Output of a DFT surrogate for known or invented materials (not calculations):

RhSbS3 (Pnma), F on S's site
functional: ML-r²SCAN with HSE06 band edges
remark: further charges may be stable
transition level below conduction band (+1/0): 0.2 eV

LiBeP (P4/nmm), Fe on Li's site
functional: ML-DD-RSH-CAM
remark: further charges may be stable
transition level below conduction band (+1/0): 0.8 eV

Mo<sub>2</sub>O<sub>11</sub>Sb<sub>2</sub> (Pnma), F atom occupying an O lattice site
functional: ML-DD-RSH-CAM
remark: further charges may be stable
transition level below conduction band (+1/0): 1.2 eV

GeSSe (C2/m), Cl atom occupying a S lattice site
functional: ML-DFT-HSE06
remark: further charges may be stable
transition level below conduction band (+1/0): 0.7 eV

Y2O3 (Fdd2), Cl on O's site
functional: ML-DD-RSH-CAM
remark: further charges may be stable
transition level below conduction band (+1/0): 1.1 eV

Bi<sub>2</sub>SeTe<sub>2</sub> (R-3m), Sn atom occupying a Bi lattice site
functional: ML-r²SCAN+rVV10 with HSE06 band edges
remark: further charges may be stable
transition level below conduction band (+1/0): 0.4 eV

BaCuSe<sub>3</sub>Y (Cmcm), Tm atom occupying a Ba lattice site
functional: ML-DD-RSH-CAM
remark: further charges may be stable; 4f levels left out
transition level below conduction band (+1/0): 0.1 eV

BiMgSbSr<sub>2</sub> (Cmc2<sub>1</sub>), Sn atom occupying a Mg lattice site
functional: ML-r²SCAN+rVV10 with HSE06 band edges
remark: further charges may be stable
transition level below conduction band (+1/0): 0.5 eV

bismuth(III) oxide (P2<sub>1</sub>/c), Pb atom occupying a Bi lattice site
functional: ML-r²SCAN+rVV10 with HSE06 band edges
remark: further charges may be stable
transition level below conduction band (+1/0): 2.7 eV

BBeGaN<sub>4</sub>Si (I-4), As atom occupying a N lattice site
functional: ML-r²SCAN with HSE06 band edges
remark: further charges may be stable
transition level below conduction band (+1/0): 3.8 eV

Na6Ho(BO3)3 (P21/c), O-site vacancy (V_O)
functional: ML-DD-RSH-CAM
remark: further charges may be stable; 4f levels left out
transition level below conduction band (+1/0): 2.8 eV

CaLu<sub>5</sub>O<sub>18</sub>Sc<sub>5</sub>Si (Pc), interstitial O
functional: ML-r²SCAN with HSE06 band edges
remark: further charges may be stable
transition level below conduction band (+1/0): 5.2 eV

BaCa3F8 (Pm-3m), F vacancy
functional: ML-DD-RSH-CAM
remark: further charges may be stable
transition level below conduction band (+1/0): 2.4 eV

MnO<sub>5</sub>Re (P-1), interstitial O
functional: ML-r²SCAN with HSE06 band edges
remark: further charges may be stable
transition level below conduction band (+1/0): 1.5 eV

MgP<sub>2</sub> (P4<sub>3</sub>2<sub>1</sub>2), S atom occupying a P lattice site
functional: ML-DD-RSH-CAM
remark: further charges may be stable
transition level below conduction band (+1/0): 0.8 eV

InAl2N3 (Cmc21), N vacancy
functional: ML-r²SCAN with HSE06 band edges
remark: further charges may be stable
transition level below conduction band (+1/0): 0.2 eV

ordered Mg<sub>0.5</sub>Zn<sub>0.5</sub>Se (Cm), Ni atom occupying a Mg lattice site
functional: ML-DFT-HSE06
remark: further charges may be stable
transition level below conduction band (+1/0): 2.7 eV

ordered ZnSe<sub>0.5</sub>S<sub>0.5</sub> (P-4m2), Al atom occupying a Zn lattice site
functional: ML-DFT-HSE06
remark: further charges may be stable
transition level below conduction band (+1/0): 0.0 eV

BaCu<sub>4</sub>Se<sub>3</sub> (Cmcm), antisite Cu on the Se sublattice
functional: ML-r²SCAN+rVV10 with HSE06 band edges
remark: further charges may be stable
transition level below conduction band (+1/0): 0.3 eV

Ca<sub>4</sub>OTe<sub>3</sub> (Pmn2<sub>1</sub>), interstitial O
functional: ML-r²SCAN with HSE06 band edges
remark: further charges may be stable
transition level below conduction band (+1/0): 2.6 eV

barium selenate (I4<sub>1</sub>/a), N atom occupying an O lattice site
functional: ML-r²SCAN with HSE06 band edges
remark: further charges may be stable
transition level below conduction band (+1/0): 3.8 eV

P<sub>10</sub>Zn<sub>7</sub> (Fdd2), Ge atom occupying a P lattice site
functional: ML-DFT-HSE06
remark: further charges may be stable
transition level below conduction band (+1/0): 1.7 eV

Cd2AcNbO6 (R3), Ac on Cd's site
functional: ML-r²SCAN with HSE06 band edges
remark: further charges may be stable
transition level below conduction band (+1/0): 0.2 eV

CaO<sub>3</sub>Sr<sub>2</sub> (P-3m1), C atom occupying an O lattice site
functional: ML-DFT-HSE06
remark: further charges may be stable
transition level below conduction band (+1/0): 2.7 eV